Estimates from a network trained on simulations for possibly hypothetical materials (not first-principles results)

When Y3MgSn2 (space group P-62m) is calculated with ML-r2SCAN, the plasma energy is 2.25 eV. We ran ML-r2SCAN on hexagonal Y3IrAl3GeSi (space group #174) and found that its plasma energy is 2.77 eV.